Surrogate-model predictions

We ran ML-estimated r²SCAN+rVV10 on CrB-structured VB(111) covered by Al(001) (remark: this method has passed no lab check, and failed one on pairs that react) and found that its ideal work of separation (W_sep) is 3.43 J m⁻².
When a film of cubic CdTe(110) on orthorhombic BaH2(011) is calculated with ML-estimated r²SCAN+rVV10, the separation work is 0.96 J m⁻².
We ran ML-estimated r²SCAN+rVV10 on a film of cubic Nb3Sn(111) on cubic Si(111) (remark: this method failed a lab check: work of separation) and found that its separation work is 3.69 J m⁻².
We ran ML-estimated r²SCAN+rVV10 on a film of TaN(11-20) [P-6m2] on cubic K(111) and found that its separation work is 1.17 J m⁻².
We ran ML-estimated r²SCAN+rVV10 on a film of tetragonal Mo5Si3(101) on cubic HoMg(110) and found that its separation work is 3.03 J m⁻².
We ran ML-estimated r²SCAN+rVV10 on a film of hexagonal Nb3S4(11-20) on orthorhombic NiGe(001) and found that its separation work is 1.29 J m⁻².
When a film of cubic Ac(110) on cubic LiAlSi(110) is calculated with ML-estimated r²SCAN+rVV10 (remark: this method failed a lab check: work of separation), the separation work is 1.99 J m⁻².
We ran ML-estimated r²SCAN+rVV10 on P6/mmm BaAg5(10-10) on I4/mcm SrS2(001) (remark: this method failed a lab check: work of separation) and found that its separation work is 2.11 J m⁻².
We ran ML-estimated r²SCAN+rVV10 on a film of HfO2(010) [Pbca] on orthorhombic Gd3NbO7(010) and found that its separation work is 2.09 J m⁻².
We ran ML-estimated r²SCAN+rVV10 on a film of cubic YPt3(100) on tetragonal Pt2Si(101) and found that its separation work is 3.17 J m⁻².
When Fm-3m La(111) on R-3m RbTbS2(10-14) is calculated with ML-estimated r²SCAN+rVV10 (remark: this method failed a lab check: work of separation), the separation work is 1.23 J m⁻².
When a film of hexagonal TaB2(10-11) on tetragonal CrO2(110) is calculated with ML-estimated r²SCAN+rVV10, the separation work is 1.94 J m⁻².
We ran ML-estimated r²SCAN+rVV10 on a film of hexagonal TaB2(0001) on cubic Si(100) (remark: this method failed a lab check: work of separation) and found that its separation work is 3.92 J m⁻².
When a film of cubic NdSe(100) on hexagonal LaCu2(10-11) is calculated with ML-estimated r²SCAN+rVV10, the separation work is 1.33 J m⁻².
We ran ML-estimated r²SCAN+rVV10 on a film of cubic TiN(100) on monoclinic BaBiO3(010) (remark: this method failed a lab check: work of separation) and found that its separation work is 2.9 J m⁻².
When Pnma PtSi(011) on P21/c Ag2SiS3(10-1) is calculated with ML-estimated r²SCAN+rVV10 (remark: this method failed a lab check: work of separation), the separation work is 0.81 J m⁻².